Every entry in this file is a machine-learned estimate of what the listed functional would return, not a calculated or measured result. Some random noise has been added.

The ML-estimated HSE06 pair binding energy (energy of the isolated neutral defects minus that of the neutral pair) for the nearest-neighbour configuration of one Nb atom in place of a host Ge atom and one O atom in an interstitial position in Ge is 2.0 eV.
The entry for an interstitial Zn atom at the boundary between Si(110) and a film of Ag (remark: an idealized interface) records the ML-estimated r2SCAN dopant segregation energy as -2.45 eV.
The entry for an interstitial Pd atom at the interface of Ge(110) with an overlayer of ZrPt3 (remark: an idealized interface) records the ML-estimated r2SCAN segregation energy as about -1.69 eV.
The ML-estimated HSE06 value of the defect-pair binding energy (all species neutral, positive for attraction) for SiGe, ordered as zinc blende (the real alloy is random) with a single Cr atom replacing Ge sitting right next to one Al atom in place of a host Ge atom is about 0.5 eV.
The ML-estimated HSE06 result for the pair stabilization energy (energy saved by combining two neutral defects into a neutral complex) of the 1NN complex of an extra Li atom between lattice sites with one C atom in an interstitial position in wurtzite GaN is 2.14 eV.
Checked the ML-estimated HSE06 stepwise interstitial binding energy for a monovacancy with two S substituted in its first shell in Ge with Co at an interstitial site attached (remark: all defects neutral) and got 2.67 eV.
Note that the ML-estimated r2SCAN+rVV10 work of separation after relaxation for the Na(110)/baddeleyite-type ZrO2(111) interface after the addition of 1.38 ML of B (remark: this method failed a lab check: a work of adhesion's change between two substrates) is about 0.58 J/m².
With ML-estimated r2SCAN, the impurity-modified work of separation for HfO2(210) (polar orthorhombic hafnia structure) coated with Tl(0001), with F at 9.6 atoms per nm² at the boundary (remark: not checked against measurements) is 1.1 J/m2.
ML-estimated r2SCAN+rVV10 | orthorhombic perovskite-type LaScO3(100) covered first with 1.2e15 atoms/cm² of F and then with NiAl(110) (remark: this method failed a lab check: a work of adhesion's change between two substrates) | film-substrate work of separation (including relaxation, with the impurity remaining on the surface where it is more stable) | 1.7 J/m²
The short answer is that the ML-estimated r2SCAN+rVV10 impurity-modified work of separation for Ga(010) in contact with fluorite-type ThO2(110) across an interface containing 7.2 atoms of O per square nanometre (remark: this method failed a lab check: a work of adhesion's change between two substrates) is about 1.5 J/m².
